# Machine-learning estimates for materials that may not exist

Task: estimate the ML-DFT (r2SCAN) result for monoclinic MgGa₅ (space group No. 12).
Answer: hydrostatic bulk modulus 56 GPa

Q: What does ML-DFT (r2SCAN) give for triclinic TbTa₃O₉ (space group No. 1)?
A: The hydrostatic bulk modulus is 160 GPa.

Q: What does ML-DFT (r2SCAN) give for orthorhombic Ba₃TaGaP₂ (space group No. 59)?
A: The hydrostatic bulk modulus is 34 GPa.

Task: estimate the ML-r2SCAN+rVV10 result for monoclinic SrPbSe₂ (space group No. 8).
Answer: hydrostatic bulk modulus 45 GPa

Q: What does ML-DFT (r2SCAN) give for Sc6Ir5Mg (space group Immm)?
A: The hydrostatic bulk modulus is 151 GPa.

Q: What does ML-DFT (r2SCAN) give for Re2Al (space group I4/mmm)?
A: The hydrostatic bulk modulus is 275 GPa.

Q: What does ML-DFT (r2SCAN) give for tetragonal ordered ScAs₀.₅P₀.₅ (space group No. 129)?
A: The hydrostatic bulk modulus is 96 GPa.

Q: What does ML-r2SCAN+rVV10 give for Sr2GaGeN (space group P21/m)?
A: The hydrostatic bulk modulus is 52 GPa.

Q: What does ML-DFT (r2SCAN) give for orthorhombic Zr₂NbIn₃ (space group No. 65)?
A: The hydrostatic bulk modulus is 109 GPa.

Q: What does ML-DFT (r2SCAN) give for hexagonal YbScSn (space group No. 185)?
A: The hydrostatic bulk modulus is 54 GPa.

Q: What does ML-DFT (r2SCAN) give for rhombohedral LaMgGa₂ (space group No. 166)?
A: The hydrostatic bulk modulus is 60 GPa.

Task: estimate the ML-DFT (r2SCAN) result for As5Ru6Sb (space group Immm).
Answer: hydrostatic bulk modulus 198 GPa

Q: What does ML-DFT (r2SCAN) give for orthorhombic ZnCoIn₂ (space group No. 63)?
A: The hydrostatic bulk modulus is 80 GPa.

Task: estimate the ML-DFT (r2SCAN) result for orthorhombic Ni₄NS₃ (space group No. 65).
Answer: hydrostatic bulk modulus 116 GPa

Q: What does ML-DFT (r2SCAN) give for tetragonal Y₂Ti₂NBi₂ (space group No. 139)?
A: The hydrostatic bulk modulus is 82 GPa.

Task: estimate the ML-DFT (r2SCAN) result for orthorhombic AcSc₂Ni₄Ge₄ (space group No. 71).
Answer: hydrostatic bulk modulus 121 GPa